Estimates, from a fitted model

Columns: ML-estimated bulk modulus [GPa]; ML-estimated melting point T_m [kelvin]; ML-estimated Debye temperature θ_D [K]; ML-estimated room-temperature thermal conductivity [W/(m K)]; ML-estimated atomic volume Ω [Å^3]
CeTi3Ir | 100, 1516, 236, 3.85, 19.40
Cs2ZnO2 | 35.8, 1000, 180, 1.05, 23.0
In2B3H5O10 | 67, 1053, 463, 3.29, 9.21
SbNbCr2O8 | 186, 1957, 607, 5.1, 10.77
Nd2Te2O7 | 84, 1555, 315, 1.65, 15.24
K2Mg(SiO3)2 | 72, 1440, 533, 2.35, 13.57
Nb3Si0.95Ni0.05 | 180, 2230, 343, 12.3, 16.82
BaCo | 20.3, 903, 127, 2.07, 33.7